Output of a DFT surrogate for possibly hypothetical materials.

* PtSn2/In2AsP(001) interface: ML-r2SCAN interfacial energy 0.75 J/m^2
* (001) orthorhombic Pr-Co-Sn compound Pr4CoSn8 surface in #25: ML-r2SCAN work function φ 3.90 eV
* tetragonal TiAlN2(001) [rock salt (100)] on hexagonal CdS(11-20): ML-r²SCAN+rVV10 (remark: this method failed a lab check) ideal work of separation 1.10 J/m^2
* Cmcm YGe3(010) on P-3m1 La2O3(0001): ML-r²SCAN+rVV10 with HSE06 band edges (remark: this method failed a lab check) electron injection barrier 1.09 eV
* rhombohedral Al2O3(0001)/trigonal GeO2(10-11) stack: ML-r²SCAN+rVV10 with HSE06 band edges valence band step from GeO2 to Al2O3 1.06 eV
* Cr in Fm-3m, dilute W solute: ML-r2SCAN solution energy relative to the elemental solute 0.72 eV
* monoclinic Tl5Br6 (thallium bromide) in #12, (101) face: ML-BEEF-vdW, on RPBE's structures ΔE_ads of H* (DFT, BEEF-vdW) -0.04 eV
* cubic ZrMo2O8 (zirconium molybdenum oxide) in #198, interstitial H atom (H_i): an ML model of the study of a defect (r²SCAN, against HSE06's band edges) (remark: further charges may be stable) E_form (mid-gap Fermi level, growth conditions favoring the defect) -0.33 eV
* orthorhombic Sc2Te2Se in #44: ML-r²SCAN+rVV10 hole effective mass m_p* 0.316 m_e
* a-Ge6As19Te55Se20 (at.%): ML-r²SCAN+rVV10 (remark: a learned potential made the glass) elastic modulus 17.8 GPa
* triclinic Ca(NH3)2Cl2 in #1: ML-r²SCAN+rVV10 conduction-band effective mass 0.49 m_e
* trigonal YTaCoN2 (yttrium tantalum cobalt nitride) in #156, (0001) face: ML-r2SCAN work function φ 3.52 eV
* tetragonal Ni-Cu-Hf compound Ni2CuHf4 in #139, interstitial Hf diffusion, path: the easiest: ML-r²SCAN on a learned potential's paths migration energy 0.66 eV
* amorphous Si91Mo9 oxynitride with 71% N: ML-r²SCAN with HSE06's shift (remark: a learned potential made the glass; this method failed a lab check) estimated Tauc bandgap E_g 3.55 eV
* hexagonal Ti2GeC in #194: ML-r2SCAN ρ(300 K) 17.1 μΩ cm
* pyrite-type MgO2, Cl-on-O substitution (ClO): ML-r²SCAN with HSE06 band edges (remark: further charges may be stable) acceptor ionization energy (−/0) 3.26 eV
* monoclinic Sr2GaSnN3 (strontium gallium tin nitride) in #14: ML-HSE06 estimated bandgap 2.14 eV
* amorphous Fe79Nb13Si8: ML-r2SCAN (remark: a learned potential made the glass; the modulus is about 15% above a fully relaxed glass's) elastic modulus 146 GPa
* PtSi/GaAs(110) interface: ML-r2SCAN interfacial energy 0.78 J/m^2
* rhombohedral YF3 (yttrium fluoride) in #167: ML-r2SCAN static dielectric constant 6.6
* Y2Hf6Al16VAu in P4/mmm, (201) surface: an ML model of the study of adsorption in HSE06+D4 (starting from r²SCAN's structures) HSE06-D4 E_ad of S -2.94 eV
* Lu2Co3Al in R-3m: ML-r2SCAN ΔE_f -0.30 eV/atom
* LaCoO3 in R-3c, (10-14) surface, from the bulk band edges: ML-HSE06 ionization potential (IP) 7.03 eV
* monoclinic K2Te4O9 in #14: ML-r2SCAN conduction-band effective mass 1.94 m_e
* tetragonal HfCuGe2 (hafnium copper germanide) in #129: ML-r2SCAN average linear thermal expansion coefficient at room temperature 11.2 ppm/°C
* trigonal NdCTaO6 in #149: ML-r2SCAN (remark: 4f levels left out) estimated bandgap 3.96 eV
* tetragonal NiCu4O (nickel copper oxide) in #129, (001) face: ML-r2SCAN energy of hydrogen adsorption with the regularized-restored SCAN (r²SCAN) functional -0.29 eV
* orthorhombic Ba-Cu-Zn compound Ba2CuZn3 in #69: ML-r2SCAN plasma frequency 4.08 eV
* a-ScSmO3/SiGe stack: ML-r²SCAN with hybrid band edges (remark: a learned potential made the glass; this method failed a lab check; 4f levels left out) conduction band offset (ScSmO3 minus SiGe) 2.07 eV
* a-CaO–SiO2–Al2O3–SrO (38.5 mol% CaO, 35.2 mol% SiO2, 9.9 mol% Al2O3, 16.5 mol% SrO): ML-r²SCAN+rVV10 (remark: a learned potential made the glass) ΔE_form -3.25 eV/atom
* tetragonal V2AsO6 in #136: ML-PBEsol+U ε_inf 8.4
* orthorhombic SrTi4O9 (strontium titanium oxide) in #59, (001) face: ML-r2SCAN ionization potential (IP) 7.11 eV